# Properties predicted by machine learning for possibly hypothetical materials

Calculations on Y3MnC2 (P63/mmc) with ML-r2SCAN+rVV10 yield a shear modulus of 40.5 GPa.
With ML-hybrid DFT (HSE06), we obtain for HgCaBr4 (No. 166) an estimated band gap of 3.08 eV.
With ML-r2SCAN+rVV10, we obtain for I4/mmm WSi2(001) on P63/mmc Ru(10-10) (remark: this method failed a lab check) a work of separation of 5.25 J/m².
With ML-r2SCAN with HSE06 band edges, we obtain for Ti vacancy in Au2BeTiO4 (I-4) (remark: further charges may be stable) a transition level above valence band (0/-1) of 0.67 eV.
With ML-r2SCAN+U, we obtain for the (-111) surface of SrZnCr(PO4)2 (P-1) (from the bulk band edges) an ionization energy of 4.93 eV.
Calculations on K2Ta3S6 (No. 193) with ML-optB86b-vdW yield an estimated band gap of 0.00 eV.
With ML-DFT (r2SCAN), we obtain for AlGaN2 (0001) covered by Ta3Au an interface energy of 0.70 J/m².
With ML-HSE06+SOC, we obtain for Zr2Os3Sb2 (No. 160) a mean electron mass of 0.93 m_e.